1. LaIrCu (space group P-62m, hexagonal): ML-DFT-r2SCAN volume-specific absorption cross-section σ_abs/V of a small sphere in H₂O (700–1350 nm) 3.86 μm²/μm³
2. TaZn12P3 (space group P4/mmm, tetragonal): ML-DFT-r2SCAN volume-specific absorption cross-section σ_abs/V of a small sphere in H₂O (700–1350 nm) 3.81 μm²/μm³
3. TiPtGa5 (space group P63/mmc, hexagonal): ML-DFT-r2SCAN volume-specific absorption cross-section σ_abs/V of a small sphere in H₂O (700–1350 nm) 4.23 μm²/μm³
4. Zr5CoNi4 (space group P4/mmm, tetragonal): ML-DFT-r2SCAN volume-specific absorption cross-section σ_abs/V of a small sphere in H₂O (700–1350 nm) 6.54 μm²/μm³
5. Ba3Ga2Ge2 (space group Immm, orthorhombic): ML-DFT-r2SCAN volume-specific absorption cross-section σ_abs/V of a small sphere in H₂O (700–1350 nm) 4.61 μm²/μm³
6. CuPd2Se4 (space group Fd-3m, cubic): ML-DFT-r2SCAN volume-specific absorption cross-section σ_abs/V of a small sphere in H₂O (700–1350 nm) 5.24 μm²/μm³
7. Er2AlTe (space group Cmcm, orthorhombic): ML-r2SCAN+rVV10 volume-specific absorption cross-section σ_abs/V of a small sphere in H₂O (700–1350 nm) 8.31 μm²/μm³
8. CaPdO(PO4) (space group P2/m, monoclinic): ML-DFT-r2SCAN volume-specific absorption cross-section σ_abs/V of a small sphere in H₂O (700–1350 nm) 10.0 μm²/μm³
9. ZrMn2Ta2Se (space group P4/mmm, tetragonal): ML-DFT-r2SCAN volume-specific absorption cross-section σ_abs/V of a small sphere in H₂O (700–1350 nm) 4.25 μm²/μm³
10. ScZn4Al (space group C2/m): ML-DFT-r2SCAN volume-specific absorption cross-section σ_abs/V of a small sphere in H₂O (700–1350 nm) 4.27 μm²/μm³
11. ZnMnGe (space group P63/mmc): ML-DFT-r2SCAN volume-specific absorption cross-section σ_abs/V of a small sphere in H₂O (700–1350 nm) 3.84 μm²/μm³
12. TaWIr6 (space group P-6m2): ML-DFT-r2SCAN volume-specific absorption cross-section σ_abs/V of a small sphere in H₂O (700–1350 nm) 3.56 μm²/μm³
13. Y8Bi3Te4Se (space group R-3m, rhombohedral): ML-r2SCAN+rVV10 volume-specific absorption cross-section σ_abs/V of a small sphere in H₂O (700–1350 nm) 15.7 μm²/μm³
14. MgRu6Si4 (space group P-6m2, hexagonal): ML-DFT-r2SCAN volume-specific absorption cross-section σ_abs/V of a small sphere in H₂O (700–1350 nm) 4.68 μm²/μm³
15. BaPd2SnAs (space group P21/m): ML-DFT-r2SCAN volume-specific absorption cross-section σ_abs/V of a small sphere in H₂O (700–1350 nm) 6.10 μm²/μm³
16. WCuFeAl (space group F-43m, cubic): ML-DFT-r2SCAN volume-specific absorption cross-section σ_abs/V of a small sphere in H₂O (700–1350 nm) 3.61 μm²/μm³
17. Mg3Rh2PdGa3 (space group P-62m): ML-DFT-r2SCAN volume-specific absorption cross-section σ_abs/V of a small sphere in H₂O (700–1350 nm) 4.68 μm²/μm³
18. TcNiAs2 (space group P63/mmc, hexagonal): ML-DFT-r2SCAN volume-specific absorption cross-section σ_abs/V of a small sphere in H₂O (700–1350 nm) 5.04 μm²/μm³
19. Ru3Mg20In14 (space group Pm-3m, cubic): ML-DFT-r2SCAN volume-specific absorption cross-section σ_abs/V of a small sphere in H₂O (700–1350 nm) 3.37 μm²/μm³
20. SrNiAl (space group Pnma, orthorhombic): ML-DFT-r2SCAN volume-specific absorption cross-section σ_abs/V of a small sphere in H₂O (700–1350 nm) 5.98 μm²/μm³
21. Y3MgN (space group Pm-3m, cubic): ML-DFT-r2SCAN volume-specific absorption cross-section σ_abs/V of a small sphere in H₂O (700–1350 nm) 6.81 μm²/μm³
22. ThCr2Si2-type LaPd2As2: ML-DFT-r2SCAN volume-specific absorption cross-section σ_abs/V of a small sphere in H₂O (700–1350 nm) 6.66 μm²/μm³
23. Li2CuSnSe3S (space group P21/m): ML-r2SCAN+rVV10 volume-specific absorption cross-section σ_abs/V of a small sphere in H₂O (700–1350 nm) 13.8 μm²/μm³
24. Ta2Ti2AlAs3C8 (space group P2/m, monoclinic): ML-DFT-r2SCAN volume-specific absorption cross-section σ_abs/V of a small sphere in H₂O (700–1350 nm) 6.08 μm²/μm³
25. Ca4PdZnAl2 (space group R-3m, rhombohedral): ML-DFT-r2SCAN volume-specific absorption cross-section σ_abs/V of a small sphere in H₂O (700–1350 nm) 7.06 μm²/μm³
26. F2PtGe3 (space group Fmmm): ML-DFT-r2SCAN volume-specific absorption cross-section σ_abs/V of a small sphere in H₂O (700–1350 nm) 5.31 μm²/μm³
27. Mn2MoCr (space group Fm-3m, cubic): ML-DFT-r2SCAN volume-specific absorption cross-section σ_abs/V of a small sphere in H₂O (700–1350 nm) 4.38 μm²/μm³
28. As2PdS6 (space group C2/m): ML-r2SCAN+rVV10 volume-specific absorption cross-section σ_abs/V of a small sphere in H₂O (700–1350 nm) 4.11 μm²/μm³
29. Mn5Rh (space group Cmmm, orthorhombic): ML-DFT-r2SCAN volume-specific absorption cross-section σ_abs/V of a small sphere in H₂O (700–1350 nm) 4.11 μm²/μm³
30. Zn11In3MoPtN10 (space group Pm, monoclinic): ML-DFT-r2SCAN volume-specific absorption cross-section σ_abs/V of a small sphere in H₂O (700–1350 nm) 5.13 μm²/μm³
31. CaLa2SnN (space group P4/mmm, tetragonal): ML-DFT-r2SCAN volume-specific absorption cross-section σ_abs/V of a small sphere in H₂O (700–1350 nm) 8.7 μm²/μm³
32. Ru2TaIn (space group Imm2): ML-DFT-r2SCAN volume-specific absorption cross-section σ_abs/V of a small sphere in H₂O (700–1350 nm) 2.18 μm²/μm³